{"formula": "Al3Ba2Ga2Si10Ti3", "sg": "Amm2", "xc": "ML-DFT-r2SCAN", "electrical resistivity at 300 K [micro-ohm cm]": 53}
{"formula": "CoS6Zr3", "sg": "R-3", "xc": "ML-DFT-HSE06", "predicted band-gap energy [eV]": 0.0}